Properties predicted by machine learning for materials that may not exist.

* NaLi₂Mg₆Ga₃Te₁₂ (space group P1, No. 1): ML-r²SCAN+rVV10 mh* 1.20 m_e
* Ge₅H₁₆N₂O₁₁S₂U (space group P1̄, No. 2): ML-r²SCAN+rVV10 mh* 5.9 m_e
* ordered Na₈SnAs₀.₅P₃.₅ (space group C222₁, No. 20): ML-r²SCAN mh* 2.24 m_e
* Bi₂O₂(SeO₄) (space group Ccce, No. 68): ML-r²SCAN mh* 1.84 m_e
* Tl₃CrBr₆ (thallium chromium bromide) (space group R3̄c, No. 167): ML-r²SCAN+U+rVV10 mh* 1.14 m_e
* Al3RhO6 (space group R-3): ML-r²SCAN mh* 4.8 m_e
* Se₁₃H₉Cl₂N₅O₂S (space group P1̄, No. 2): ML-r²SCAN+rVV10 mh* 4.2 m_e
* K₂B₂O₄(OH)₄·6H₂O (space group P1̄, No. 2): ML-r²SCAN+rVV10 mh* 22.1 m_e
* K2Ca2BiSb (space group P42nm): ML-r²SCAN+rVV10 mh* 3.9 m_e
* SbO(VO₄) (space group Fddd, No. 70): ML-r²SCAN mh* 3.23 m_e
* C₁₇H₁₄Cl₂N₂O₂ (space group P1̄, No. 2): ML-r²SCAN+rVV10 mh* 9.2 m_e
* Ca₄As₂O (space group I4/mmm, No. 139): ML-HSE06 with spin-orbit coupling where it matters, averaged at 300 K, over all directions average hole effective mass (HSE06) 0.63 m_e
* Fr₄H₁₂IrPt (space group Fm3̄m, No. 225): ML-r²SCAN mh* 14.3 m_e
* Al₃In₈PSe₁₅S₃ (space group Pmm2, No. 25): ML-r²SCAN+rVV10 mh* 2.14 m_e
* LiSbS₂ (space group C2/c, No. 15): an ML model of a calculation of effective masses (r²SCAN on HSE06's structure, without spin-orbit coupling) mean hole effective mass mh* 0.237 m_e
* NaBaP3O9 (space group P-1): ML-r²SCAN mh* 11.3 m_e
* FeVSi₂O₆ (space group Pbca, No. 61): ML-r²SCAN+U mh* 26.0 m_e
* SnTc₂O₈ (tin technetium oxide) (space group P3̄m1, No. 164): ML-r²SCAN+rVV10, averaged at 300 K mean hole effective mass mh* 1.95 m_e
* YBi₃Mg₁₀O₁₆ (yttrium bismuth magnesium oxide) (space group P1, No. 1): ML-r²SCAN mh* 1.02 m_e
* C₉H₁₀BrNO₄S (space group P1̄, No. 2): ML-r²SCAN+rVV10 mh* 8.1 m_e
* Ba₂GeAs₂ (space group P2₁/c, No. 14): ML-r²SCAN mh* 0.92 m_e
* CsSmBeO3 (space group P2/c): ML-r²SCAN+rVV10 mh* 3.4 m_e
* Li2TaNbO6 (space group P21212): ML-r²SCAN mh* 4.6 m_e
* Ra5HfZn2Ag2N4F12 (space group P-1): ML-r²SCAN mh* 1.76 m_e
* Cu₃NbS₄ (copper niobium sulfide) (space group I4̄, No. 82): ML-r²SCAN+rVV10 mh* 1.55 m_e
* B₈H₂₀Br₄O₂Bi (space group P2₁/c, No. 14): ML-r²SCAN+rVV10 mh* 3.9 m_e
* C10H14Te2 (space group C2/c): ML-r²SCAN+rVV10 mh* 2.19 m_e
* BaPaI2O2F9 (space group C2/c): ML-r²SCAN mh* 13.7 m_e
* Ba3Sc2PuO9 (space group P-3m1): ML-r²SCAN mh* 5.6 m_e
* CaZr(VO₄)₂ (space group C2/m, No. 12): ML-r²SCAN+rVV10, averaged at 300 K mean hole effective mass mh* 2.61 m_e
* C₁₆H₁₆Ir₂O₂ (space group P1̄, No. 2): ML-r²SCAN+rVV10 mh* 7.3 m_e
* Ba₃La₅Nb₃I₂O₁₇ (space group P3̄m1, No. 164): ML-r²SCAN mh* 1.64 m_e